Calculated results with some random noise added

## low quartz (SiO2), complex of a single Sn atom replacing Si and a vacant Si site at nearest-neighbour separation
approximate HSE06 results
remark: Sn_Si–v_Si(0) may not be converged; Sn_Si–v_Si can rearrange into a lower defect
binding energy (positive if they attract) (between neutral defects): 1.34 eV

## wurtzite GaN, nearest-neighbor pair of the Ga vacancy and a Ge atom occupying a Ga site
approximate HSE06 results
CBM-referenced depth of ε(+1/0): 1.98 eV